ML-r²SCAN predicts that Zr dissolved in Al at 400 K has a free energy of segregation to grain boundaries of -0.5 eV.
ML-r²SCAN predicts that Pb dissolved in Pd at 850 K has a free energy of segregation to grain boundaries of -0.3 eV.
ML-r²SCAN predicts that Ru dissolved in Al at 450 K has a free energy of segregation to grain boundaries of -0.5 eV.
ML-r²SCAN predicts that O dissolved in Au at 650 K has a free energy of segregation to grain boundaries of -0.4 eV.
ML-r²SCAN gives Sb dissolved in Cu at 400 K a free energy of segregation to grain boundaries of -0.8 eV.
ML-r²SCAN gives S dissolved in W at 650 K a free energy of segregation to grain boundaries of -2.9 eV.
ML-r²SCAN gives O dissolved in W at 600 K a free energy of segregation to grain boundaries of -3.2 eV.
ML-r²SCAN gives N dissolved in Cu at 900 K a free energy of segregation to grain boundaries of -0.6 eV.
ML-r²SCAN gives B dissolved in Ni at 600 K a free energy of segregation to grain boundaries of -1.6 eV.
ML-r²SCAN gives Pb dissolved in Pd at 400 K a free energy of segregation to grain boundaries of -0.4 eV.
ML-r²SCAN predicts that Zr dissolved in Al at 850 K has a free energy of segregation to grain boundaries of -0.4 eV.
ML-r²SCAN gives Re dissolved in Cu at 500 K a free energy of segregation to grain boundaries of -0.3 eV.
ML-r²SCAN gives Ba in Ag at 700 K a free energy of segregation to grain boundaries of -1.3 eV.
ML-r²SCAN predicts that Nb dissolved in Al at 450 K has a free energy of segregation to grain boundaries of -0.4 eV.
ML-r²SCAN gives N dissolved in Mo at 600 K a free energy of segregation to grain boundaries of -2.1 eV.
ML-r²SCAN predicts that Nb dissolved in W at 900 K has a free energy of segregation to grain boundaries of -0.3 eV.
ML-r²SCAN predicts that P in Cu at 700 K has a free energy of segregation to grain boundaries of -0.8 eV.
ML-r²SCAN predicts that Be dissolved in Mo at 650 K has a free energy of segregation to grain boundaries of -1.4 eV.
ML-r²SCAN predicts that Sn in Al at 900 K has a free energy of segregation to grain boundaries of -0.6 eV.
ML-r²SCAN predicts that Br dissolved in Ag at 600 K has a free energy of segregation to grain boundaries of -0.5 eV.
ML-r²SCAN predicts that Au dissolved in Al at 700 K has a free energy of segregation to grain boundaries of -0.4 eV.
ML-r²SCAN gives Ta in Al at 400 K a free energy of segregation to grain boundaries of -0.3 eV.
ML-r²SCAN predicts that Mg dissolved in Ag at 800 K has a free energy of segregation to grain boundaries of -0.1 eV.